# Neural-network predictions for real and hypothetical materials (not first-principles results)

ML-HSE06 run on Br5Cl5In2Rb2Tl2 [I4mm, No. 107] finished: estimated bandgap = 4.1 eV
ML-HSE06 run on cesium manganese cadmium telluride (Cs7Mn7CdTe17) [C2/m, No. 12] finished: estimated bandgap = 0.0 eV
ML-HSE06 run on P2H2Pb2I4Br [P21/c] finished: estimated bandgap = 2.6 eV
ML-G0W0 with spin-orbit coupling run on AsF3HNa [Pbca, No. 61] finished: estimated bandgap = 8.4 eV
ML-GW (G0W0@r2SCAN) run on Cr2O9Sm2SnTi [Pnma, No. 62] (remark: 4f levels left out) finished: estimated bandgap = 2.5 eV
ML-HSE06 run on CuLi2MnO6 [C2/c, No. 15] finished: estimated bandgap = 2.1 eV
ML-HSE06 run on IrLiO8S2 [C2/m, No. 12] finished: estimated bandgap = 3.8 eV
ML-HSE06 run on RbBrCl [P63/mcm] finished: estimated bandgap = 3.2 eV
ML-HSE06 run on tin niobium selenide (SnNb4Se8) [C2/m, No. 12] finished: estimated bandgap = 0.0 eV
ML-HSE06 run on cesium europium chloride (Cs2EuCl4) [I4/mmm, No. 139] finished: estimated bandgap = 2.8 eV
ML-HSE06 run on Al10Cs2Ge9HfO40Rb8 [P1, No. 1] finished: estimated bandgap = 5.4 eV
ML-HSE06 run on Li5SeO6 [C2/m] finished: estimated bandgap = 0.0 eV
ML-HSE06 run on barium copper aluminum nitride (BaCuAl3N4) [P-1, No. 2] finished: estimated bandgap = 2.5 eV
ML-HSE06 run on thallium tungsten bromide (Tl2WBr6) [I4/m, No. 87] finished: estimated bandgap = 1.1 eV
ML-PBE0 run on AcThNbO6 [Pna21] finished: estimated bandgap = 5.9 eV
ML-GW (G0W0@r2SCAN) run on cobalt metagermanate (CoGeO3) [R-3, No. 148] finished: estimated bandgap = 3.1 eV
ML-HSE06 run on Sn3B3O7F [Pna21] finished: estimated bandgap = 4.0 eV
ML-HSE06 run on GeO4Ti [P63, No. 173] finished: estimated bandgap = 5.7 eV
ML-HSE06 run on potassium palladium selenide (K8Pd6Se13) [R-3m, No. 166] finished: estimated bandgap = 1.5 eV
ML-G0W0 with spin-orbit coupling run on potassium cadmium indium sulfide (KCd2InS4) [I-42m, No. 121] finished: estimated bandgap = 2.9 eV
ML-HSE06 run on AgCl18Mn4NaSr3 [P-31c, No. 163] finished: estimated bandgap = 0.0 eV
ML-DD-r2SCANH with spin-orbit coupling run on B3CsO9Zn4 [P2/c, No. 13] finished: estimated bandgap = 6.9 eV
ML-HSE06 run on manganese scandium sulfide (Mn3Sc3S8) [P-3m1, No. 164] finished: estimated bandgap = 0.0 eV
ML-HSE06 run on CrVO2(OH)2 [C2/m] finished: estimated bandgap = 3.0 eV